Estimates, from a fitted model

For each compound: ML-estimated band gap [eV]; ML-estimated highest Raman-active frequency [cm^-1]; ML-estimated static dielectric constant ε(0)
AlP<sub>0.97</sub>Ta<sub>0.03</sub>Se<sub>4</sub> is 2.24, 490, 7.9
Ia-3 Si0.85P0.15 is 0.73, 535, 14
InSr<sub>3</sub>N<sub>3</sub> is 1.22, 568, 15
TeAuF<sub>7</sub> is 3.07, 689, 4.8
Ba<sub>6</sub>Si<sub>9</sub>Au<sub>3</sub>Xe<sub>2</sub> is 0.80, 439, 18
Cs<sub>0.9</sub>K<sub>0.1</sub>AgO is 2.07, 547, 9
P6<sub>3</sub>/m Cd<sub>3</sub>Dy<sub>7</sub>O<sub>19</sub> is 3.81, 764, 13
SnAg<sub>2</sub>MgSe<sub>4</sub> is 1.53, 287, 9